Neural-network predictions for known or invented materials

formula & method & remark & E [GPa] \\
\hline
a-SiBSrO$_{x}$ (Si:B:Sr = 58:36:6) & ML-r2SCAN+rVV10 & a learned potential made the glass & 47.1 \\
amorphous aluminum yttrium oxide (Al$_{0.83}$Y$_{0.17}$O$_{1.5}$) & ML-r2SCAN+rVV10 & a learned potential made the glass & 142 \\
amorphous hafnium zirconium silicon oxide (Hf$_{0.86}$Zr$_{0.1}$Si$_{0.04}$O$_{2}$) & ML-r2SCAN+rVV10 & a learned potential made the glass & 147 \\
a-Si-B-Al-O-N (cation ratio Si:B:Al = 71:16:13, N/(N+O) = 0.5) & ML-r2SCAN+rVV10 & a learned potential made the glass & 150 \\
amorphous Si57Ca21Zr14Zn8 oxide & ML-r2SCAN+rVV10 & a learned potential made the glass & 75 \\
a-As–Te–Se (18 at.% As, 40 at.% Te and 42 at.% Se) & ML-r2SCAN+rVV10 & a learned potential made the glass & 16.4 \\
a-SnMgSrWO$_{x}$ (Sn:Mg:Sr:W = 62:17:15:6) & ML-r2SCAN+rVV10 & a learned potential made the glass & 105 \\
a-Y-Sc-Hf-Zr-O-N (cation ratio Y:Sc:Hf:Zr = 66:20:9:5, N/(N+O) = 0.25) & ML-r2SCAN+rVV10 & a learned potential made the glass & 118 \\
amorphous Sn81Ga15Te4 oxide & ML-r2SCAN+rVV10 & a learned potential made the glass & 126 \\
a-LaSnInSiO$_{x}$ (La:Sn:In:Si = 36:28:20:16) & ML-r2SCAN+rVV10 & a learned potential made the glass & 91 \\
amorphous Bi71Ti24Ge5 oxide & ML-r2SCAN+rVV10 & a learned potential made the glass & 56 \\
Fe–Ta–C metallic glass (88 at.% Fe, 8 at.% Ta and 4 at.% C) & ML-DFT-r2SCAN & a learned potential made the glass; the modulus is about 15% above a fully relaxed glass's & 149 \\
amorphous tin gallium tantalum oxide (Ga/(Sn+Ga+Ta) = 0.14, Ta/(Sn+Ga+Ta) = 0.06) & ML-r2SCAN+rVV10 & a learned potential made the glass & 128 \\
Ni–Mg–Si metallic glass (53 at.% Ni, 29 at.% Mg and 18 at.% Si) & ML-DFT-r2SCAN & a learned potential made the glass; the modulus is about 15% above a fully relaxed glass's & 100 \\
a-SiCN (atomic ratio Si:C:N = 65:24:11, density 2.417 g/cm³) & ML-r2SCAN+rVV10 & a learned potential made the glass & 157 \\
a-SiHfLaO$_{x}$ (Si:Hf:La = 39:33:28) & ML-r2SCAN+rVV10 & a learned potential made the glass & 90 \\